Surrogate-model predictions

[surrogate DFT-HSE06] m-ZrO₂, Cu(Zr)–Sc(Zr): E_bind (> 0 is attractive) for EF at the CBM = -0.37 eV
[ML-DFT-HSE06] zincblende AlAs, V(As)–Hᵢ (remark: shallow levels aren't counted): (2−/−) level relative to the valence band maximum = 1.85 eV
[surrogate DFT-HSE06] sphalerite ZnTe, Hf(Zn)–Mg(Zn): E_bind (> 0 is attractive) for neutral pair from neutral constituents = 0.12 eV
[estimated DFT-HSE06] cubic diamond (C), substitutional Mn next to substitutional N (remark: shallow levels aren't counted): (0/+) level relative to the valence band maximum = 2.59 eV
[ML-predicted DFT-HSE06] wurtzite AlN [P6₃mc], Hᵢ–Nᵢ (remark: shallow levels aren't counted): (4−/2−) level relative to the valence band maximum = 5.58 eV
[ML-estimated DFT-HSE06] GaP [F-43m], Na migration by the interstitial mechanism, zinc-blende, charge +1: migration barrier = 1.05 eV
[ML-predicted DFT-HSE06] 4H-SiC [P63mc], interstitial Co next to interstitial Cr: E_bind (> 0 is attractive) for EF at the CBM = 1.09 eV
[estimated DFT-HSE06] bixbyite In₂O₃ [Ia-3], C(In)–P(In) (remark: shallow levels aren't counted): (+/3+) level's depth below the conduction band minimum = 0.41 eV
[surrogate DFT-HSE06] corundum (Al₂O₃), Ca(Al)–Niᵢ (remark: shallow levels aren't counted): (2−/−) level relative to the valence band maximum = 8.09 eV
[estimated DFT-HSE06] β-Si₃N₄ [P6₃/m], Ag(Si)–La(Si): E_bind (> 0 is attractive) for EF at the CBM = -1.08 eV
[ML-estimated DFT-HSE06] CaF2 [Fm-3m], Al on Ca's site next to Li on Ca's site: E_bind (> 0 is attractive) for neutral pair from neutral constituents = 7.78 eV
[ML-DFT-HSE06] zinc-blende GaAs [F-43m], W on Ga's site next to interstitial Ni (remark: shallow levels aren't counted): (0/+) level relative to the valence band maximum = 0.92 eV
[estimated DFT-r2SCAN] BN [P63/mmc], I migration by the vacancy mechanism, hexagonal, on N's site, paired with a vacancy of N, charge +1: migration barrier = 5.69 eV
[ML-predicted DFT-HSE06] cuprite (Cu₂O), Na(Cu)–Te(O): E_bind (> 0 is attractive) for Na(Cu)⁰ + Te(O)⁺ -> (Na(Cu)-Te(O))⁺ = 0.39 eV
[ML-estimated DFT-HSE06] monoclinic HfO₂ [P2₁/c], Cᵢ–Mnᵢ: E_bind (> 0 is attractive) for Cᵢ²⁻ + Mnᵢ⁰ -> (Cᵢ-Mnᵢ)²⁻ = 0.99 eV
[ML-estimated DFT-HSE06] alpha-quartz SiO₂, Be(Si)–Oᵢ (remark: shallow levels aren't counted): (0/+) level relative to the valence band maximum = 1.15 eV
[ML-estimated DFT-HSE06] MgO [Fm-3m], Se on O's site next to interstitial Ni: E_bind (> 0 is attractive) for Se(O)⁰ + Niᵢ⁺ -> (Se(O)-Niᵢ)⁺ = 0.33 eV
[ML-estimated DFT-HSE06] 2H-WSe₂, Si(W)–Niᵢ: E_bind (> 0 is attractive) for Si(W)⁻ + Niᵢ⁺ -> (Si(W)-Niᵢ)⁰ = 0.85 eV
[surrogate DFT-HSE06] wurtzite GaN [P63mc], Ga on N's site next to interstitial Ga (remark: shallow levels aren't counted): (3+/5+) level relative to the valence band maximum = 0.12 eV
[estimated DFT-r2SCAN] La2 O3 [P-3m1], Asᵢ diffusion, hexagonal, +1 charge state: migration barrier = 1.03 eV
[ML-DFT-HSE06] Ga1 In1 O4 Zn1 [P2/m], Al(In)–Si(Zn), an ordered alloy: E_bind (> 0 is attractive) for EF at the VBM = -0.03 eV
[ML-estimated DFT-HSE06] Si-I, complex of interstitial nickel and interstitial vanadium (remark: shallow levels aren't counted): (0/+) level relative to the valence band maximum = 0.89 eV
[ML-DFT-HSE06] rhombohedral LaAlO₃, Ge(La)–Mg(Al): E_bind (> 0 is attractive) for EF at midgap = 0.5 eV
[estimated DFT-HSE06] diamond-cubic Ge [Fd-3m], K on Ge's site next to interstitial Li: E_bind (> 0 is attractive) for EF at the CBM = 1.08 eV